Machine-learning estimates, not calculations

[ML-estimated HSE06] monoclinic ZrO2 (P21/c), single Ge atom replacing Zr next to Lu on the Zr sublattice (remark: shallow levels aren't counted): transition level above valence band (-1/-3) = 3.93 eV
[surrogate HSE06] monoclinic HfO2, nearest-neighbour pair of substitutional B on the Hf site and Mg occupying one Hf site (remark: shallow levels aren't counted): thermodynamic charge transition level (-1/-3) from the valence band = 1.94 eV